Estimates, from a fitted model

Columns: ML-estimated thermal conductivity [W/mK]; ML-estimated Debye characteristic temperature [K]; ML-estimated bulk modulus B [gigapascals]; ML-estimated enthalpy of formation ΔH_f [eV/atom]
AgHgI₃ = 0.294 90.4 14.9 -0.34
SrLaZrTa₃O₁₂ = 1.60 406 145 -3.39
Gd₃Y₂Cr₂Ga₉C₁₂ = 8.0 431 131 -0.28
K₂Ti₀.₉₈Ir₀.₀₂Se₃ (C2/c, monoclinic) = 0.93 179 21.3 -1.37
La₈Ir₂Se = 0.72 160 46.2 -0.74
Mg₀.₉₉₉Dy₀.₀₀₁MoO₄ = 2.70 419 84 -2.42
H₂Ru₂SO₅F₂ = 2.59 305 35.1 -1.25
InCl₃ = 1.69 166 13.4 -1.40